Neural-network predictions for known or invented materials.

With ML-DFT-HSE06, we obtain for Te-Sb-Ge glass (20 at.% Sb and 16 at.% Ge, balance Te) (remark: a learned potential made the glass) a predicted bandgap without tail states of 1.2 eV.
With ML-DFT-HSE06, we obtain for SiScLaON glass (30.9 at.% Si, 4.2 at.% Sc, 3.1 at.% La, 40.2 at.% O and 21.6 at.% N) (remark: a learned potential made the glass) a predicted band gap (tail states included) of 4.4 eV.
With ML-DFT-r2SCAN, we obtain for SiAlTiON glass (21.2 at.% Si, 16 at.% Al, 2.8 at.% Ti, 36 at.% O and 24 at.% N) (remark: a learned potential made the glass) a predicted band gap (tail states included) of 2.2 eV.
Calculations on silicon scandium aluminum oxide glass (Si0.45Sc0.38Al0.17O1.725) with ML-DFT-r2SCAN (remark: a learned potential made the glass) yield a predicted band gap (tail states included) of 4.3 eV.
With ML-DFT-HSE06, we obtain for S-Ge-Sb glass (40 at.% Ge and 12 at.% Sb, balance S) (remark: a learned potential made the glass) a predicted bandgap without tail states of 1.9 eV.
With ML-DFT-r2SCAN, we obtain for aluminum magnesium silicon oxide glass (Al0.42Mg0.31Si0.27O1.48) (remark: a learned potential made the glass) a predicted band gap (tail states included) of 4.1 eV.
With ML-r²SCAN+D3, we obtain for Se-Sb-Si-Ge glass (28 at.% Sb, 8 at.% Si and 6 at.% Ge, balance Se) (remark: a learned potential made the glass) a predicted bandgap without tail states of 1.6 eV.
Calculations on silicon magnesium oxide glass (Si0.56Mg0.44O1.56) with ML-DFT-r2SCAN (remark: a learned potential made the glass) yield a predicted band gap (tail states included) of 4.3 eV.
With ML-DFT-r2SCAN, we obtain for SiAlON glass (24.3 at.% Si, 15.5 at.% Al, 36.7 at.% O and 23.5 at.% N) (remark: a learned potential made the glass) a predicted band gap (tail states included) of 3.5 eV.
With ML-r²SCAN+D3, we obtain for Te-As-Ge-Si glass (36 at.% As, 13 at.% Ge and 9 at.% Si, balance Te) (remark: a learned potential made the glass) a predicted bandgap without tail states of 1.1 eV.
Calculations on Te-Sb-Ga-Si glass (27 at.% Sb, 9 at.% Ga and 5 at.% Si, balance Te) with ML-DFT-HSE06 (remark: a learned potential made the glass) yield a predicted bandgap without tail states of 1.4 eV.
Calculations on amorphous Ge43Si11Sb22S24 with ML-DFT-HSE06 (remark: a learned potential made the glass) yield a predicted bandgap without tail states of 1.5 eV.
Calculations on amorphous Sb24Si15As11Se50 with ML-r²SCAN+D3 (remark: a learned potential made the glass) yield a predicted bandgap without tail states of 1.6 eV.
Calculations on silicon tantalum aluminum oxide glass (Si0.6Ta0.23Al0.17O2.03) with ML-DFT-HSE06 (remark: a learned potential made the glass) yield a predicted band gap (tail states included) of 5.0 eV.
With ML-DFT-HSE06, we obtain for amorphous Si50La50 oxynitride with 20% N (remark: a learned potential made the glass) a predicted band gap (tail states included) of 4.5 eV.
Calculations on SiAlON glass (30.7 at.% Si, 3.8 at.% Al, 62.2 at.% O and 3.3 at.% N) with ML-DFT-HSE06 (remark: a learned potential made the glass) yield a predicted band gap (tail states included) of 5.6 eV.
With ML-DFT-r2SCAN, we obtain for amorphous Te60Ti40 oxynitride with 26% N (remark: a learned potential made the glass) a predicted band gap (tail states included) of 1.8 eV.
Calculations on amorphous Sr35Al34Si31 oxide with ML-DFT-r2SCAN (remark: a learned potential made the glass) yield a predicted band gap (tail states included) of 4.2 eV.
With ML-r²SCAN+D3, we obtain for Se-Si-Te glass (13 at.% Si and 4 at.% Te, balance Se) (remark: a learned potential made the glass) a predicted bandgap without tail states of 1.7 eV.
Calculations on SiTaON glass (33.4 at.% Si, 1.4 at.% Ta, 54.7 at.% O and 10.4 at.% N) with ML-DFT-r2SCAN (remark: a learned potential made the glass) yield a predicted band gap (tail states included) of 3.2 eV.
Calculations on amorphous Si72La24Ta4 oxide with ML-DFT-HSE06 (remark: a learned potential made the glass) yield a predicted band gap (tail states included) of 5.7 eV.
With ML-DFT-r2SCAN, we obtain for SiScON glass (22.5 at.% Si, 15.7 at.% Sc, 48.2 at.% O and 13.6 at.% N) (remark: a learned potential made the glass) a predicted band gap (tail states included) of 3.3 eV.
Calculations on Te-Ge-Se glass (17 at.% Ge and 10 at.% Se, balance Te) with ML-r²SCAN+D3 (remark: a learned potential made the glass) yield a predicted bandgap without tail states of 1.0 eV.
With ML-DFT-HSE06, we obtain for amorphous Sc64Al19Si9Ta8 oxide (remark: a learned potential made the glass) a predicted band gap (tail states included) of 5.2 eV.